Output of a DFT surrogate for known or invented materials.

We ran ML-r2SCAN+rVV10 on Ba$_{2}$OTe(001) (P4/nmm)/lithium peroxide (11$\bar{2}$0) (P6$_{3}$/mmc) (remark: this method failed a lab check) and found that its work of separation W$_{sep}$ is 0.6 J m-2.
We ran ML-r2SCAN+rVV10 on zirconium disilicide (001) (Cmcm)/KNdS$_{2}$(10$\bar{1}$4) (R$\bar{3}$m) (remark: this method failed a lab check) and found that its work of separation W$_{sep}$ is 0.8 J m-2.
We ran ML-r2SCAN+rVV10 on holmium arsenide (100) (Fm$\bar{3}$m)/tungsten disulfide (0001) (P6$_{3}$/mmc) (remark: this method failed a lab check) and found that its work of separation W$_{sep}$ is 0.4 J m-2.
When tantalum(110) (Im$\bar{3}$m)/thallium bromide (110) (Pm$\bar{3}$m) is calculated with ML-r2SCAN+rVV10 (remark: this method failed a lab check), the work of separation W$_{sep}$ is 1.5 J m-2.
When chromium aluminum carbide (0001) (P6$_{3}$/mmc)/magnesium chloride (0001) (P$\bar{3}$m1) is calculated with ML-r2SCAN+rVV10 (remark: this method failed a lab check), the work of separation W$_{sep}$ is 0.3 J m-2.
When Fm-3m YSe(100) on R-3m MgCN2(01-12), fit 2 is calculated with ML-r2SCAN+rVV10 (remark: this method failed a lab check), the work of separation W$_{sep}$ is 0.5 J m-2.
When P213 CoSi(100) on C2/c Y2GeO5(10-1) is calculated with ML-r2SCAN+rVV10 (remark: this method failed a lab check), the work of separation W$_{sep}$ is 1.2 J m-2.
We ran ML-r2SCAN+rVV10 on aluminum antimonide (110) (F$\bar{4}$3m)/cobalt sulfarsenide (010) (Pca2$_{1}$) (remark: this method failed a lab check) and found that its work of separation W$_{sep}$ is 1.0 J m-2.
We ran ML-r2SCAN+rVV10 on strontium metaantimonate (10$\bar{1}$2) (P$\bar{3}$1m)/osmium monosilicide (110) (P2$_{1}$3) (remark: this method failed a lab check) and found that its work of separation W$_{sep}$ is 2.3 J m-2.
We ran ML-r2SCAN+rVV10 on ScPd$_{3}$(100) (Pm$\bar{3}$m)/titanium monosilicide (110) (Pnma) (remark: this method failed a lab check) and found that its work of separation W$_{sep}$ is 3.5 J m-2.
We ran ML-r2SCAN+rVV10 on TiRu(110) (Pm$\bar{3}$m)/RbDyO$_{2}$(10$\bar{1}$4) (R$\bar{3}$m), fit 2 (remark: this method failed a lab check) and found that its work of separation W$_{sep}$ is 1.2 J m-2.
We ran ML-r2SCAN+rVV10 on magnesium orthogermanate (110) (Fd$\bar{3}$m)/bismuth vanadate (010) (C2/c) (remark: this method failed a lab check) and found that its work of separation W$_{sep}$ is 2.0 J m-2.
When thorium mononitride (100) (Fm$\bar{3}$m)/aluminum niobate (001) (C2/m) is calculated with ML-r2SCAN+rVV10 (remark: this method failed a lab check), the work of separation W$_{sep}$ is 1.4 J m-2.
We ran ML-r2SCAN+rVV10 on Fm-3m LiI(100) on Fd-3m LaNi2(100) (remark: this method failed a lab check) and found that its work of separation W$_{sep}$ is 0.9 J m-2.
When YNi$_{2}$(100) (Fd$\bar{3}$m)/magnesium cyanamide (01$\bar{1}$2) (R$\bar{3}$m) is calculated with ML-r2SCAN+rVV10 (remark: this method failed a lab check), the work of separation W$_{sep}$ is 1.1 J m-2.
We ran ML-r2SCAN+rVV10 on cadmium selenide (110) (F$\bar{4}$3m)/tin telluride (11$\bar{2}$0) (R3m) (remark: this method failed a lab check) and found that its work of separation W$_{sep}$ is 0.5 J m-2.